Task: estimate the ML-r2SCAN with spin–orbit coupling result for tetragonal PbOS [P4/nmm].
Answer: r²SCAN bandgap including SOC 0.61 eV

Q: What does ML-r2SCAN with spin–orbit coupling give for Rb2AlGa2CoAg2O8 [P21/c]?
A: The r²SCAN bandgap including SOC is 1.57 eV.

Task: estimate the ML-r2SCAN with spin–orbit coupling result for monoclinic C16H8Ag2F6N2O4 [C2/c].
Answer: r²SCAN bandgap including SOC 1.54 eV

Q: What does ML-r2SCAN with spin–orbit coupling give for SnSiO3 [P2/c]?
A: The r²SCAN bandgap including SOC is 2.84 eV.

Task: estimate the ML-r2SCAN with spin–orbit coupling result for RbNaTiO3 [Cmcm].
Answer: r²SCAN bandgap including SOC 4.01 eV

Q: What does ML-r2SCAN with spin–orbit coupling give for monoclinic SnSO4 [P2_1/c]?
A: The r²SCAN bandgap including SOC is 4.54 eV.

Q: What does ML-r2SCAN with spin–orbit coupling give for triclinic C7H16F3NO3S [P-1]?
A: The r²SCAN bandgap including SOC is 6.59 eV.

Q: What does ML-r2SCAN with spin–orbit coupling give for orthorhombic Ba2ZnSnO5 (barium zinc tin oxide) [Cmc2_1]?
A: The r²SCAN bandgap including SOC is 2.23 eV.

Task: estimate the ML-r2SCAN with spin–orbit coupling result for monoclinic K2Li2CeO4 (potassium lithium cerium oxide) [C2/m].
Answer: r²SCAN bandgap including SOC 2.57 eV

Q: What does ML-r2SCAN with spin–orbit coupling give for hexagonal Be3Al2Si6O18 [P6/mcc]?
A: The r²SCAN bandgap including SOC is 6.03 eV.

Task: estimate the ML-r2SCAN with spin–orbit coupling result for monoclinic C11H12Ta2O [P2_1].
Answer: r²SCAN bandgap including SOC 2.54 eV

Q: What does ML-r2SCAN with spin–orbit coupling give for Sr4Ag4Te2SeSF4 [P4mm]?
A: The r²SCAN bandgap including SOC is 1.33 eV.

Task: estimate the ML-r2SCAN with spin–orbit coupling result for monoclinic Cs3Na3SeO2 [Pm].
Answer: r²SCAN bandgap including SOC 2.18 eV

Task: estimate the ML-r2SCAN with spin–orbit coupling result for orthorhombic RbAgHgSe2 (rubidium silver mercury selenide) [Cmme].
Answer: r²SCAN bandgap including SOC 1.52 eV

Task: estimate the ML-r2SCAN with spin–orbit coupling result for tetragonal Rb3AgSi3Se8 [P4/nbm].
Answer: r²SCAN bandgap including SOC 2.17 eV

Task: estimate the ML-r2SCAN with spin–orbit coupling result for triclinic B14WO24 [P1].
Answer: r²SCAN bandgap including SOC 3.88 eV

Task: estimate the ML-r2SCAN with spin–orbit coupling result for monoclinic Na17Ti7TlF48 (sodium titanium thallium fluoride) [P2_1/m].
Answer: r²SCAN bandgap including SOC 4.46 eV

Task: estimate the ML-r2SCAN with spin–orbit coupling result for tetragonal K2PtI2Br4 [I4/mmm].
Answer: r²SCAN bandgap including SOC 0.61 eV

Task: estimate the ML-r2SCAN with spin–orbit coupling result for tetragonal Zn2(PS4)(SH) [P4/nmm].
Answer: r²SCAN bandgap including SOC 2.70 eV

Task: estimate the ML-r2SCAN with spin–orbit coupling result for triclinic C13H18N4O2 [P-1].
Answer: r²SCAN bandgap including SOC 3.31 eV

Q: What does ML-r2SCAN with spin–orbit coupling give for monoclinic LiAlI3Br [P2_1/m]?
A: The r²SCAN bandgap including SOC is 3.87 eV.

Task: estimate the ML-r2SCAN with spin–orbit coupling result for monoclinic Ca2Ce2Fe2GeO12 [P2_1/m].
Answer: r²SCAN bandgap including SOC 0.33 eV

Q: What does ML-r2SCAN with spin–orbit coupling give for Pd2SeCl2 [I41/amd]?
A: The r²SCAN bandgap including SOC is 0.91 eV.

Q: What does ML-r2SCAN with spin–orbit coupling give for NaZn4AsP2 [R-3m]?
A: The r²SCAN bandgap including SOC is 0.60 eV.

Q: What does ML-r2SCAN with spin–orbit coupling give for triclinic BiZr2NbO8 (bismuth zirconium niobium oxide) [P-1]?
A: The r²SCAN bandgap including SOC is 2.80 eV.

Q: What does ML-r2SCAN with spin–orbit coupling give for triclinic TaON [P1]?
A: The r²SCAN bandgap including SOC is 2.16 eV.

Task: estimate the ML-r2SCAN with spin–orbit coupling result for orthorhombic TlCu2I2Cl [Cmcm].
Answer: r²SCAN bandgap including SOC 1.98 eV

Task: estimate the ML-r2SCAN with spin–orbit coupling result for monoclinic SrSnO2 (strontium tin oxide) [P2_1/m].
Answer: r²SCAN bandgap including SOC 1.69 eV

Task: estimate the ML-r2SCAN with spin–orbit coupling result for monoclinic BaTiZrO5 (barium titanium zirconium oxide) [C2/c].
Answer: r²SCAN bandgap including SOC 3.61 eV

Q: What does ML-r2SCAN with spin–orbit coupling give for KAmP4O12 [P21]?
A: The r²SCAN bandgap including SOC is 0.96 eV.

Q: What does ML-r2SCAN with spin–orbit coupling give for K3HSe2 [R-3c]?
A: The r²SCAN bandgap including SOC is 2.68 eV.

Q: What does ML-r2SCAN with spin–orbit coupling give for orthorhombic Ta2O5 (tantalum oxide) [Cmcm]?
A: The r²SCAN bandgap including SOC is 3.71 eV.